Estimated by a model fitted to DFT

When the Al_Si-Zn_Si complex in diamond cubic silicon is calculated with ML-predicted DFT-HSE06 (remark: shallow levels aren't counted), the (0/-1) defect level above the top of the valence band is 0.28 eV.
When the Ca_Al-Ta_Al complex in corundum (alumina) is calculated with ML-DFT-HSE06, the binding energy of the complex (Ca_Al^{0} + Ta_Al^{+2} → (Ca_Al-Ta_Al)^{+2}, energy cost of separating the pair) is 0.47 eV.
We ran surrogate DFT-HSE06 on the Al_Ti-Ca_Sr complex in tetragonal strontium titanate (remark: shallow levels aren't counted) and found that its (+1/-1) defect level below the bottom of the conduction band is 2.97 eV.
We ran surrogate DFT-HSE06 on the Nb_Mo-C_i complex in molybdenite (molybdenum disulfide) (P63/mmc) and found that its binding energy of the complex (Nb_Mo^{-1} + C_i^{+1} → (Nb_Mo-C_i)^{0}, energy cost of separating the pair) is 0.75 eV.